Machine-learning estimates, not calculations

compound; space group; case; method; result
HfSiO4; I41/amd; Nb on Hf's site next to interstitial Fe; ML-estimated HSE06 hybrid DFT; complex binding energy for neutral pair from neutral constituents (positive = bound) 0.75 eV
CuAu-I ordered InGaAs2; P-4m2; Y on In's site next to interstitial Ga, an ordered alloy; ML-HSE06 hybrid DFT; complex binding energy for E_F at midgap (positive = bound) 0.26 eV